Machine-learning estimates, not calculations

* cuprite cuprous oxide (space group Pn3̄m), Ruᵢ migration, neutral: ML-predicted r²SCAN migration barrier 0.88 eV
* polar orthorhombic hafnium oxide (space group Pca2₁), Liᵢ–Oᵢ: ML-estimated HSE06 complex binding energy (Fermi level at the host's own trapped hole's level, energy released on pairing) -0.81 eV
* α-Al2O3 (space group R-3c), Ni on Al's site next to interstitial K: surrogate HSE06 complex binding energy ((Ni_Al–Kᵢ)²⁺ from Ni_Al⁺ + Kᵢ⁺, energy released on pairing) -0.12 eV
* rutile tin dioxide (space group P4₂/mnm), Al_Sn–Ni_Sn: ML-estimated HSE06 complex binding energy (neutral defects, energy released on pairing) 0.56 eV
* 4H-silicon carbide, Ge_Si–Li_C: ML-estimated HSE06 complex binding energy ((Ge_Si–Li_C)⁰ from Ge_Si⁰ + Li_C⁰, energy released on pairing) 0.44 eV
* molybdenite (molybdenum disulfide) (space group P6₃/mmc), Fe_Mo–Mnᵢ: ML-estimated HSE06 complex binding energy (neutral defects, energy released on pairing) 0.15 eV
* gallium arsenide, As_Ga–Hf_Ga: ML-predicted HSE06 complex binding energy (neutral defects, energy released on pairing) 0.23 eV
* tetragonal strontium titanate (space group I4/mcm), Teᵢ migration, neutral: surrogate HSE06 migration barrier 1.27 eV